Predictions of a model fitted to DFT for known or invented materials (not simulated directly):

According to an ML model of a dielectric-dependent hybrid + SOC, the NaSbO3/LaGaO3 heterojunction (substrate: LaGaO3(001)) (remark: this method failed a lab check) has a ΔEc (LaGaO3 relative to NaSbO3) of 3.08 eV.
At the ML-r2SCAN meta-GGA level, monoclinic Ba-Rh-Ag compound Ba5RhAg2 (space group No. 15) shows a shear modulus of 7.3 GPa.
According to ML-r2SCAN+rVV10, TaON(100) with an Ag2ZnSnS4(103) overlayer (remark: this method failed a lab check) has a W_sep of 0.81 J/m².
At the ML-r2SCAN+rVV10 level, Te-In-Sb glass (9 at.% In and 4 at.% Sb, balance Te) (remark: a learned potential made the glass) shows an elastic modulus (E) of 20.5 GPa.
At the ML-DD-RSH-CAM level, a Sb vacancy defect in half-Heusler yttrium platinum antimonide (remark: further charges may be stable) shows a trap level Et − Ev (+1/0) of 0.17 eV.
At the ML-HSE06, on the structure from r2SCANh level, Y6LuVIn2S14 (space group P21212) shows an ε∞ (HSE06) of 7.45.
At the ML-HSE06 hybrid DFT level, gamma-NiB4O7 shows an estimated E_gap of 5.20 eV.
At the ML-r2SCAN meta-GGA level, the (1 0 3) facet of tetragonal Ti3CN2 (space group No. 139) shows a γ_surf of 1.73 J/m².
According to ML-r2SCAN meta-GGA, tetragonal barium cobalt phosphide BaCo2P2 (space group No. 139) has an estimated E_gap of 0.00 eV.
According to ML-r2SCAN meta-GGA, the (021) surface of Sm3Fe2CoSi4Ge2 (space group P21) has a workfunction of 3.91 eV.
According to ML-r2SCANh, trigonal scandium aluminum oxide Sc2Al4O9 (space group No. 165) (remark: without LO-TO splitting) has a highest phonon wavenumber at q = 0 (without LO–TO splitting) of 789 cm-1.
According to ML-r2SCAN+rVV10, Cd(0001) on N-ended TaN(10−12) (tungsten carbide structure) (remark: this method failed a lab check) has a W_sep of 0.99 J/m².